Surrogate-model predictions

Crystal, Symmetry, System, Method, Result
wurtzite GaN, -, C on N's site next to Si on N's site, ML-HSE06, pair binding energy (C_N(-1) + Si_N(+1) → C_N–Si_N(0)) 1.3 eV
monoclinic HfO2, -, single S atom replacing O directly beside Ag at a site normally held by Hf, ML-predicted HSE06, "complex binding energy, Ag_Hf(-3) + S_O(+2) → Ag_Hf–S_O(-1) 2.84 eV"
bulk 2H-MoS2, -, Sc on Mo's site next to interstitial Cl, surrogate HSE06, binding energy when E_F lies at the conduction band's bottom 0.67 eV
silicon, -, palladium atom occupying a silicon site next to a Se_Si substitution, surrogate HSE06, binding energy (positive if they attract) (Fermi level at the valence band's top) 0.65 eV
zinc-blende InP, F-43m, Mg on In's site next to interstitial In, ML-HSE06, binding energy with the Fermi level at the conduction band's bottom 0.67 eV
4H-SiC, -, nearest-neighbor pair of interstitial Cl and substitutional Al on the Si sublattice, ML-HSE06, charge-neutral pair binding energy 3.96 eV
CuAu-type InGaAs2, -, "nearest-neighbor pair of an extra, interstitial N atom and a Ga_i interstitial, an ordered alloy", ML-predicted HSE06, reaction energy gain for Ga_i(+1) + N_i(-1) → Ga_i–N_i(0) 1.31 eV
wurtzite AlN, -, complex of the Cl_N substitutional defect and P occupying one N site at nearest-neighbour separation, ML-HSE06, binding energy (positive if they attract) (Cl_N(+2) + P_N(+1) → Cl_N–P_N(+3)) -0.74 eV